Estimates, from a fitted model

# ML-estimated coefficient of linear thermal expansion [10⁻⁶/K]; ML-estimated bulk modulus [GPa]; ML-estimated formation enthalpy [eV/atom]; ML-estimated Debye characteristic temperature [kelvin]; ML-estimated highest phonon frequency ω_max [cm^-1]
K₂S₀.₁Te₀.₉ | 30, 15.6, -1.22, 166, 141
Cs₃Ca₂Ge₄Br₃O₁₉ | 23, 35.8, -1.48, 282, 861
Br₀.₉₄I₀.₀₆ (Cmce, orthorhombic) | 45, 9.1, -0.07, 114, 308
Sn5P6 (C2/c) | 12, 51, -0.15, 279, 317
Ti₁.₆₄Mn₁.₃₆ | 13, 125, -0.25, 427, 325
Ba₂BrN | 17, 40.6, -1.52, 187, 340
Zn₃In₂Si₆O₁₈ | 3.3, 149, -2.66, 548, 1093
BiLaS₈V₂ | 12, 46.2, -1.04, 243, 459
CdSn6Te10 | 18, 32.8, -0.25, 155, 155
TaCrTeO₆ | 6.1, 96, -2.21, 398, 885
CaSm2O4 | 11, 114, -3.62, 402, 593
Ru₀.₅Rh₀.₅S₁.₉₅ | 7.6, 164, -0.61, 452, 451
Y₃Te₄ | 13, 49.3, -1.61, 214, 181
La3InCu | 13, 41.5, -0.37, 172, 145
CaIn₂Te₄ | 16, 24.8, -0.78, 159, 201
AgH | 25, 55, 0.19, 233, 1050
KNiH3 (Pm-3m) | 23, 54, -0.20, 437, 1200
Y₂.₉Sr₀.₁GaO₆ | 10, 152, -3.53, 485, 694
Cl0.5Br0.5 | 50, 7.5, -0.12, 128, 414
Zr₃SnO₈ | 6.2, 192, -3.34, 527, 746
Ir3(AsO3)4 | 9, 74, -1.15, 317, 825
Ir₀.₃₇₂Si₀.₅₅₈Te₂ | 12, 39.2, -0.26, 189, 390
CaFe₉N₅ | 13, 182, -0.27, 481, 665
V₂Ni₃Se₈ (Cmce, orthorhombic) | 16, 46.3, -0.55, 226, 336